Surrogate-model predictions

quartz (silica) (P3221, #154), boron–nitrogen complex (B_Si–N_i); ML-predicted HSE06 (remark: shallow levels aren't counted); charge-state transition level (+1/0) referenced to the VBM 2.09 eV
HfO2 (Pca21), La on Hf's site next to W on Hf's site; ML-estimated HSE06 (remark: shallow levels aren't counted); charge-state transition level (+1/0) referenced to the VBM 3.2 eV
baddeleyite (zirconium dioxide), aluminum–tungsten complex (Al_Zr–W_Zr); estimated HSE06 (remark: shallow levels aren't counted); charge-state transition level (−1/−2) referenced to the VBM 4.97 eV
β-silicon nitride, vacancy–oxygen complex (V_N–O_i); estimated HSE06 (remark: shallow levels aren't counted); charge-state transition level (+1/−1) referenced to the VBM 1.88 eV